Machine-learning estimates, not calculations

| Compound | System | Functional | Remark | Transition level for -2/-4 relative to the VBM [eV] |
|---|---|---|---|---|
| monoclinic HfO2 | nearest-neighbor pair of phosphorus at an oxygen site and arsenic replacing a hafnium atom | ML-predicted HSE06 | shallow levels aren't counted | 5.17 |